Q: What does ML-HSE06 on a learned potential's paths give for vacancy-mediated oxygen self-diffusion in tetragonal RaSr₃Ti₄O₁₂ (space group P4/mmm) (ion charge: -2, path: the easiest)?
A: The migration barrier is 0.56 eV.

Task: estimate the ML-DFT (r2SCAN) result for an isolated Rh impurity in β-cobalt.
Answer: heat of solution from its element 0.24 eV

Q: What does ML-DFT (r2SCAN) give for monoclinic ZrPd₃Ga (space group P2₁/m)?
A: The formation energy is -0.74 eV/atom.

Task: estimate the ML-hybrid DFT (HSE06) result for an arsenic substitutional (AsGe) in hexagonal germanium (space group P6₃/mmc) (remark: further charges may be stable).
Answer: transition level above valence band (0/-1) 0.59 eV

Q: What does ML-r²SCAN+rVV10 give for cubic Na₆Li₁₆NiP₈ (space group Fm3̄m)?
A: The bulk modulus is 40.7 GPa.

Q: What does ML-r²SCAN+rVV10 with HSE06 band edges give for rhenium incorporated on the molybdenum sublattice (ReMo) in orthorhombic WMoS₄ (space group Amm2) (remark: further charges may be stable)?
A: The transition level above valence band (+1/0) is 1.16 eV.

Q: What does ML-DFT (r2SCAN) give for glassy Si₀.₇₆Mg₀.₁₃Y₀.₁₁Ox (remark: a learned potential made the glass)?
A: The formation energy is -3.00 eV/atom.

Q: What does ML-PBE0 give for orthorhombic KTeSnF₇ (space group Pnma)?
A: The predicted band gap is 6.07 eV.

Q: What does ML-hybrid DFT (HSE06) give for the barium self-interstitial (Baᵢ) in trigonal Ba₃TiZn₃O₈ (space group P3m1) (remark: further charges may be stable)?
A: The transition level above valence band (+1/0) is 4.03 eV.

Task: estimate the ML-r²SCAN+rVV10 result for triclinic NH₄HAsO₃F (space group P1̄).
Answer: predicted band gap 5.01 eV

Task: estimate the ML-DFT (r2SCAN) result for an isolated Mn impurity in hexagonal mercury (space group P6₃/mmc).
Answer: heat of solution from its element 0.38 eV

Q: What does ML-r²SCAN+rVV10 with HSE06 band edges give for Cmcm ZrSi2(001) on P42/mnm MgSb2O6(001) (remark: this method failed a lab check)?
A: The electron barrier is 0.14 eV.